| crystal | theory | shortest distance across the interface [Å] |
|---|---|---|
| orthorhombic CaZrO3(100) grown on monoclinic Nb2O5(001) | ML-r2SCAN+rVV10 | 1.95 |
| Fm-3m NbN(100) on Fm-3m CsF(100) | ML-r2SCAN+rVV10 | 2.22 |
| Fm-3m Al(110) on Pm-3n Mo3Ge(100) | ML-r2SCAN+rVV10 | 2.53 |
| P-31m Ta2N(10-10) on Fd-3m Si(110), fit 3 | ML-r2SCAN+rVV10 | 2.07 |
| B27-TiB(210) grown on hexagonal WC(10-11), coincidence cell 3 | ML-r2SCAN+rVV10 | 2.01 |
| orthorhombic Co2Si(100) grown on rhombohedral RbLaO2(0001), coincidence cell 2 | ML-r2SCAN+rVV10 | 3.14 |
| I4/mmm CsAuCl3(001) on I4/mcm TlInSe2(110) | ML-r2SCAN+rVV10 | 3.34 |
| orthorhombic Pd2B(010) grown on fcc Cu(111), coincidence cell 3 | ML-r2SCAN+rVV10 | 2.22 |
| tetragonal Sn(101) grown on fcc Cu(111) | ML-r2SCAN+rVV10 | 2.56 |
| β-W(100) grown on tetragonal Fe2B(101) | ML-r2SCAN+rVV10 | 2.18 |
| I41/amd Sn(101) on P-4m2 AlInP2(112) [zincblende (110)] | ML-r2SCAN+rVV10 | 2.62 |
| rock-salt ThP(100) grown on tetragonal SnO2(101) | ML-r2SCAN+rVV10 | 2.17 |
| Im-3m Na(100) on P212121 BaSiO3(001) | ML-r2SCAN+rVV10 | 2.32 |
| P63/mmc Ru2B3(10-10) on R-3m Sr2NBr(10-14) | ML-r2SCAN+rVV10 | 1.50 |
| fcc Ag(111) grown on β-Mg2V2O7(001) | ML-r2SCAN+rVV10 | 2.37 |
| hexagonal Co(0001) grown on cubic HfN(100) | ML-r2SCAN+rVV10 | 2.27 |
| cubic KZnF3(100) grown on rhombohedral InSe(0001) | ML-r2SCAN+rVV10 | 2.83 |
| cubic CuCl(100) grown on hexagonal YB2(10-11) | ML-r2SCAN+rVV10 | 1.97 |
| orthorhombic CaAg(001) grown on hexagonal MoSe2(0001) | ML-r2SCAN+rVV10 | 2.80 |
| cubic AcH2(111) grown on rock-salt KH(100) | ML-r2SCAN+rVV10 | 2.61 |
| P4/mbm YB4(110) on Pa-3 PdSb2(100) | ML-r2SCAN+rVV10 | 2.20 |
| tetragonal Zr9S2(101) grown on α-CdP2(100) | ML-r2SCAN+rVV10 | 2.51 |
| hexagonal NiAs(10-10) grown on fcc Au(111) | ML-r2SCAN+rVV10 | 2.48 |
| I4/mmm TiAl3(112) on C2/m Ga2O3(100) | ML-r2SCAN+rVV10 | 1.93 |